About these data: all values are estimated by a machine-learned model of the named method and are neither calculated nor measured. Some random noise has been added.

Surrogate HSE06 defect-pair binding energy (all species neutral, positive for attraction) for the first-neighbour pair formed by Bi on the Ge sublattice and C substituting for Ge in SiGe: 0.2 eV.
Our surrogate HSE06 estimate of the binding energy for vanadium on the Si sublattice directly beside interstitial Zn in SiGe, ordered as zinc blende (the real alloy is random) (remark: all defects neutral) is 3.1 eV.
The surrogate HSE06 value of the pair stabilization energy (energy saved by combining two neutral defects into a neutral complex) for the nearest-neighbour pair of the Au_Ge substitutional defect and Fe occupying one Ge site in germanium is about 0.1 eV.
The surrogate HSE06 value of the interstitial trapping energy (energy before capture minus energy after, neutral charge states throughout) for an interstitial Na atom bound to a vacant site bordered by one Be in substitutional positions in germanium is 2.24 eV.
Going by surrogate HSE06, the binding energy for Ge (Fd-3m) containing the F_i defect and an interstitial Ni atom as nearest neighbours (remark: all defects neutral) should be 0.45 eV.
Checked the surrogate HSE06 pair binding energy (neutral charge states, negative if unbound) for Pt on the Ge sublattice and one Ta atom in an interstitial position on neighbouring sites in SiGe, ordered as zinc blende (the real alloy is random) and got about 1.9 eV.
